{"formula": "calcium titanate-type magnesium aluminium oxide", "case": "Ce_Mg, at the allowed chemical potentials that minimize its formation energy", "xc": "ML-r2SCAN with HSE06 band edges", "remark": "further charges may be stable", "energy of defect formation with the Fermi level at the gap centre [eV]": 1.85}
{"formula": "crystalline TiZrN2 in contact with amorphous Al2O3", "xc": "ML-r²SCAN", "remark": "a learned potential made the glass; this method failed a lab check", "effective work function (EWF) [eV]": 3.21}
{"formula": "lanthanum titanium oxide (La2Ti3O9)", "sg": "P2/m, No. 10", "case": "(201) face, from the bulk band edges", "xc": "ML-HSE", "ionization potential (IP) [eV]": 7.09}
{"formula": "tetragonal ZnF2 (110)/tetragonal CuInS2 (101) interface", "xc": "ML-r2SCAN+rVV10", "remark": "this method failed a lab check", "work of separation [J/m²]": 0.78}
{"formula": "intermetallic La2Pt3Ni(10-17) surface", "sg": "R-3m, No. 166", "xc": "ML-r²SCAN", "surface energy σ [J/m²]": 1.23}
{"formula": "film of Sc5Si3 on Si (100), with N segregation", "xc": "ML-r²SCAN", "interfacial energy σ [J/m²]": 0.21}
{"formula": "amorphous Ge87Al13 oxide", "xc": "ML-r2SCAN+rVV10", "remark": "a learned potential made the glass", "Young's modulus of elasticity [GPa]": 48.0}
{"formula": "amorphous (Bi2O3)0.473(GeO2)0.45(La2O3)0.078", "xc": "ML-r2SCAN with HSE06's shift", "remark": "a learned potential made the glass; this method failed a lab check", "predicted Tauc band gap [eV]": 3.56}
{"formula": "Be24C9N4", "sg": "I4/m", "xc": "ML-HSE", "heat of formation [eV/atom]": -0.43}
{"formula": "silver beryllium tin selenide (Ag2BeSnSe4)", "sg": "I-4, No. 82", "case": "La_Be", "xc": "ML-r2SCAN+rVV10 with HSE06 band edges", "remark": "further charges may be stable", "(+/0) donor level above the valence band [eV]": 1.39}
{"formula": "amorphous Ge28Si4Te49Se19", "xc": "an ML model of a learned potential", "density [g/cm3]": 4.86}
{"formula": "C5H5FIN", "sg": "P-1", "xc": "ML-r2SCAN+rVV10", "hole mass [m_0]": 4.3}